Estimated by a model fitted to DFT

[surrogate hybrid DFT (HSE06)] 2H-molybdenum disulfide, complex of an In substitutional on Mo and the F interstitial: association energy (positive means attraction) for In_Mo′′ + Fᵢ′ ⇌ (In_Mo-Fᵢ)′′′ = -0.64 eV
[ML-estimated hybrid DFT (HSE06)] ordered Hf₀.₅Zr₀.₅O₂ (space group No. 7), complex of a Te substitutional on O and the Be interstitial, chemically ordered alloy: association energy (positive means attraction) for neutral defects = 0.72 eV
[surrogate DFT (r2SCAN)] ordered zinc-blende In₀.₅Ga₀.₅As, migration of the Co interstitial, q=+3: migration barrier = 0.81 eV
[surrogate hybrid DFT (HSE06)] β-gallium oxide, complex of a Mo substitutional on Ga and a Mo substitutional on Ga: association energy (positive means attraction) for Mo_Ga• + Mo_Ga•• ⇌ (Mo_Ga-Mo_Ga)••• = -0.65 eV
[ML-predicted hybrid DFT (HSE06)] sinoite (disilicon dinitride oxide), complex of an In substitutional on Si and a Si self-interstitial: association energy (positive means attraction) for In_Si′ + Siᵢ•• ⇌ (In_Si-Siᵢ)• = 2.16 eV
[estimated hybrid DFT (HSE06)] monoclinic zirconia, complex of an Al substitutional on Zr and a Li substitutional on Zr: association energy (positive means attraction) for Al_Zr′ + Li_Zr′ ⇌ (Al_Zr-Li_Zr)′′ = 0.84 eV
[estimated hybrid DFT (HSE06)] diamond-cubic germanium (space group No. 227), complex of In at a substitutional site and Mg at a substitutional site: association energy (positive means attraction) for In_Ge′ + Mg_Ge′′ ⇌ (In_Ge-Mg_Ge)′′′ = -0.93 eV
[ML-estimated DFT (r2SCAN)] SiC (space group P63mc), In migration by the vacancy mechanism, 4H, on C's site, paired with a vacancy of C, charge -2: migration barrier = 4.87 eV